Approximate values from a learned model for materials that may not exist (not calculations):

| Crystal | Functional | Interface dipole potential step ΔV [eV] |
|---|---|---|
| Ga₂Te₅(100) on top of NaLuS₂(101̄4), coincidence cell 2 | ML-r2SCAN+rVV10 | 0.1 |